According to ML-r2SCAN+U, Sr3MgFeH7F5 (P1) has a predicted rate of change of the minimum vertical gap with the natural logarithm of volume of -0.7 eV.

At the ML-r2SCAN with HSE06 band edges level, C on Sb's site in BeSiAsSb (I212121) (remark: further charges may be stable) shows an acceptor level (0/1−) below E$_{c}$ of 0.9 eV.